Properties predicted by machine learning for known or invented materials (not calculations):

At the ML-r²SCAN+rVV10 level, orthorhombic W$_2$C (111) deposited on cubic ScSe (100) shows a work function of W$_2$C minus that of ScSe of 1.29 eV. According to ML-r²SCAN+rVV10, α-Ta (100) deposited on cubic TaC (100) has a work function of Ta minus that of TaC of 0.31 eV. According to ML-r²SCAN+rVV10, cubic LaRh$_2$ (111) deposited on tetragonal NbTe$_4$ (111) has a work function of LaRh$_2$ minus that of NbTe$_4$ of -1.80 eV. According to ML-r²SCAN+rVV10, hexagonal Ta$_5$N$_6$ (0001) deposited on CsCl-type NdCd (110), fit 4 has a work function of Ta$_5$N$_6$ minus that of NdCd of 0.63 eV. At the ML-r²SCAN+rVV10 level, P-3m1 HfTe2(0001) on Pm-3m HoHg(100), fit 4 shows a work function of HfTe$_2$ minus that of HoHg of 1.50 eV. At the ML-r²SCAN+rVV10 level, Cmcm ZrTe5(010) on P63/mmc AlTi4N3(0001) shows a work function of ZrTe$_5$ minus that of AlTi$_4$N$_3$ of -0.34 eV. At the ML-r²SCAN+rVV10 level, tetragonal CrO$_2$ (101) deposited on tetragonal Hf$_5$Te$_4$ (110) shows a work function of CrO$_2$ minus that of Hf$_5$Te$_4$ of 2.41 eV. According to ML-r²SCAN+rVV10, P4/mbm Hf3Si2(100) on Fm-3m CoSi2(110) has a work function of Hf$_3$Si$_2$ minus that of CoSi$_2$ of -1.54 eV.